Formula; Functional; Free energy change per solute atom on segregation from the bulk to grain boundaries [eV]
Sr-doped Ru at 500 K; ML-DFT-r2SCAN; -1.68
Sn in Co at 600 K; ML-DFT-r2SCAN; -0.65
C-doped Pt at 400 K; ML-DFT-r2SCAN; -0.40
S-doped Ta at 700 K; ML-DFT-r2SCAN; -2.32
P-doped Cu at 700 K; ML-DFT-r2SCAN; -0.85
Nb-doped Ru at 900 K; ML-DFT-r2SCAN; -0.31
Sn-doped Rh at 800 K; ML-DFT-r2SCAN; -0.53
Ga-doped Al at 900 K; ML-DFT-r2SCAN; -0.24
In-doped Mo at 600 K; ML-DFT-r2SCAN; -0.93
C-doped Ir at 800 K; ML-DFT-r2SCAN; -1.17
Zn-doped Ag at 500 K; ML-DFT-r2SCAN; -0.14
O-doped Cu at 400 K; ML-DFT-r2SCAN; -0.89
Re-doped Cu at 750 K; ML-DFT-r2SCAN; -0.26
Sc-doped Pt at 550 K; ML-DFT-r2SCAN; -0.17
K-doped Mo at 550 K; ML-DFT-r2SCAN; -2.29
Se-doped Cu at 500 K; ML-DFT-r2SCAN; -0.83